However they are worded, all statements below give machine-learned estimates of the named method's results, not calculations or measurements. Some random noise has been added.

The value we adopt for the ML-estimated HSE06 defect binding energy (pair and separate parts all uncharged, positive means bound) of the nearest-neighbour configuration of Bi at a site normally held by N and Sn on the Si sublattice in β-Si3N4 is 1.6 eV.
The ML-estimated HSE06 number for the neutral-pair binding energy of Na occupying one In site adjacent to one Au atom in an interstitial position in In2O3 is 3.1 eV.
Here the pair dissociation energy (energy needed to split the neutral pair into isolated neutral defects) for the 1NN complex of one H atom in place of a host As atom with a single B interstitial in zinc-blende GaAs is given by ML-estimated HSE06 as 3.8 eV.
With ML-estimated HSE06, the pairwise binding energy for Br occupying one C site adjacent to substitutional As on the C site in SiC (P63mc) (remark: all defects neutral) is 0.4 eV.
Result for tetragonal SrTiO3 with Mn occupying one Sr site sitting right next to a single Pt interstitial, ML-estimated HSE06 level, defect-pair binding energy (all species neutral, positive for attraction): 2.0 eV.
With exchange and correlation described by ML-estimated HSE06, the defect-defect binding energy for Ba occupying one Ca site immediately neighbouring the Se-on-F substitution in fluorite CaF2 (remark: all defects neutral) is about -0.8 eV.
Method: ML-estimated HSE06; property: binding energy (neutral pair relative to its separate neutral parts, positive if bound); structure: the first-neighbour pair formed by Cr substituting for Zr and substitutional Cd on the Zr site in Hf0.5Zr0.5O2 in hafnia's polar orthorhombic form, with Hf and Zr in alternate (001) planes; value: 1.3 eV.
Estimated binding energy (drop in energy from two distant neutral defects to one neutral pair) for a defect pair in Y2O3 (Ia-3) with As substituting for Y next to a single Sb atom replacing O (ML-estimated HSE06): 4.70 eV.
Density functional theory with ML-estimated HSE06 puts the binding energy (separated minus paired, all defects neutral) for the first-neighbour pair formed by an extra Ag atom between lattice sites and the Cl interstitial in diamond at about 4.4 eV.
